Estimated by a model fitted to DFT

crystal	theory	remark	work of separation [J/m²]
HoTl(110) on LiCl(100)	ML-r²SCAN+rVV10	this method failed a lab check: work of separation	0.5